Formula & Space group & Case & Functional & Remark & Result \\
\hline
YAs15O24 & Pm & - & ML-r2SCAN & without LO-TO splitting & ω_max(Γ) 872 1/cm \\
CaYAgTe2Se & Cmcm & - & ML-r2SCAN and r2SCAN+rVV10 & - & clamped-ion dielectric permittivity ε(∞) 8.4 \\
bilayer SbS2 & - & - & ML-r2SCAN+rVV10 & this method failed a lab check & ideal work of separation 0.318 J/m^2 \\
monolayer WSe2 on TiSe2 & - & - & ML-r2SCAN+rVV10 with HSE06 band edges & this method failed a lab check & electron injection barrier 1.80 eV \\
glassy HfWGa (atomic ratio Hf:W:Ga = 42:40:18) & - & - & ML-r2SCAN+rVV10 & a learned potential made the glass & density (d) 14.63 g/cm³ \\
K4CePu3S8 & R-3m & - & ML-r2SCAN+rVV10 & - & formation energy -2.03 eV atom⁻¹ \\
Cu2ZnGeSe4 & I-42m & O on Se's site & ML-HSE06 & further charges may be stable & acceptor ionization energy (−/0) 0.97 eV \\
amorphous Sb11Ge18S71 & - & - & ML-r2SCAN+rVV10 & a learned potential made the glass & E-modulus 14.3 GPa \\